Surrogate-model predictions

crystal & symmetry & system & functional & result \\
\hline
CuAu-type GaInAs2 & - & pair made of substitutional nitrogen on the arsenic site and substitutional niobium on the indium site (N_As–Nb_In), an ordered alloy & surrogate HSE & binding energy (positive if they attract) (N_As(0) + Nb_In(+2) → N_As–Nb_In(+2)) -0.15 eV \\
2H-WS2 & P63/mmc, #194 & pair made of substitutional selenium on the sulfur site and substitutional selenium on the sulfur site (Se_S–Se_S) & ML-estimated HSE & binding energy (positive if they attract) (Se_S(0) + Se_S(0) → Se_S–Se_S(0)) -0.1 eV \\
anatase TiO2 & - & pair made of substitutional chlorine on the oxygen site and substitutional tellurium on the oxygen site (Cl_O–Te_O) & ML-estimated HSE & binding energy (positive if they attract) (Cl_O(+1) + Te_O(+2) → Cl_O–Te_O(+3)) 0.2 eV \\
beta-Si3N4 & P63/m, #176 & pair made of interstitial hydrogen and interstitial lithium (H_i–Li_i) & ML-predicted HSE & binding energy (positive if they attract) (H_i(-1) + Li_i(-1) → H_i–Li_i(-2)) -0.01 eV \\